Machine-learning estimates, not calculations

cubic LaMg(100) on top of cubic HfMo₂(111) was studied in surrogate r2SCAN+rVV10, where its work of separation equals 3.01 J/m².
Within surrogate r2SCAN+rVV10, Cmcm ScSi(010) on Cmcm ZrGe2(021) is found to have a work of separation of 2.02 J/m².
orthorhombic IrSi(011) on top of cubic Nb(110) was studied in surrogate r2SCAN+rVV10, where its work of separation equals 4.29 J/m².
Within surrogate r2SCAN+rVV10, hexagonal V₂AlC(0001) on top of hexagonal CuAlO₂(112̄0) (remark: this method failed a lab check: work of separation) is found to have a work of separation of 2.36 J/m².
Within surrogate r2SCAN+rVV10, cubic Ni₃Si(100) on top of orthorhombic MgGeN₂(100) (remark: this method failed a lab check: work of separation) is found to have a work of separation of 2.71 J/m².
cubic PbTiO₃(110) on top of cubic ZnSe(110) was studied in surrogate r2SCAN+rVV10, where its work of separation equals 1.11 J/m².
Within surrogate r2SCAN+rVV10, cubic Co₂FeGa(111) on top of cubic ThO₂(111) (remark: this method failed a lab check: work of separation) is found to have a work of separation of 2.06 J/m².
orthorhombic TiB(101) on top of cubic NbN(100) was studied in surrogate r2SCAN+rVV10, where its work of separation equals 3.41 J/m².
the Hf(0001)–Ga₂O₃(010) (β-gallia type) interface was studied in surrogate r2SCAN+rVV10 (remark: this method failed a lab check: a work of adhesion's change between two substrates), where its work of separation equals 4.26 J/m².
Within surrogate r2SCAN+rVV10, orthorhombic PtSi(100) on top of cubic PbSe(100) (remark: this method failed a lab check: work of separation) is found to have a work of separation of 1.11 J/m².
Within surrogate r2SCAN+rVV10, cubic LuRh₂(110) on top of orthorhombic HfSi(001) is found to have a work of separation of 3.9 J/m².
Within surrogate r2SCAN+rVV10, cubic Bi₂Ir₂O₇(100) on top of W(100) [Pm3̄n] is found to have a work of separation of 4.97 J/m².
Within surrogate r2SCAN+rVV10, tetragonal MnPd(001) on top of trigonal Pr₂O₃(0001) (remark: this method failed a lab check: work of separation) is found to have a work of separation of 1.65 J/m².
Within surrogate r2SCAN+rVV10, hexagonal WC(112̄0) on top of hexagonal MoN(112̄0) is found to have a work of separation of 5.91 J/m².
tetragonal MgF₂(100) on top of orthorhombic GeS(100) was studied in surrogate r2SCAN+rVV10, where its work of separation equals 0.28 J/m².
cubic ScS(100) on top of tetragonal NbGa₃(101) was studied in surrogate r2SCAN+rVV10, where its work of separation equals 1.39 J/m².
Within surrogate r2SCAN+rVV10, cubic LuRh₂(110) on top of cubic Li(110) is found to have a work of separation of 2.51 J/m².
Within surrogate r2SCAN+rVV10, orthorhombic Y₄C₅(100) on top of monoclinic MnPS₃(001) (remark: this method failed a lab check: work of separation) is found to have a work of separation of 1.19 J/m².
Within surrogate r2SCAN+rVV10, rhombohedral B₆O(011̄2) on top of cubic GaP(110) is found to have a work of separation of 1.9 J/m².
cubic YB₆(111) on top of cubic TmIn₃(111) was studied in surrogate r2SCAN+rVV10, where its work of separation equals 1.55 J/m².
Pt(111) on N-ended Ta2N(−12−11) (ε-Fe2N structure) was studied in surrogate r2SCAN+rVV10 (remark: this method has passed no lab check, and failed one on pairs that react), where its work of separation equals 4.21 J/m².
tetragonal MoSi₂(101) on top of hexagonal NiAs(101̄0) was studied in surrogate r2SCAN+rVV10, where its work of separation equals 2.17 J/m².
Within surrogate r2SCAN+rVV10, cubic NbRh₃(110) on top of orthorhombic CrB₄(100) is found to have a work of separation of 5.4 J/m².
Within surrogate r2SCAN+rVV10, hexagonal YGa₂(0001) on top of orthorhombic SrGd₂O₄(001) (remark: this method failed a lab check: work of separation) is found to have a work of separation of 1.86 J/m².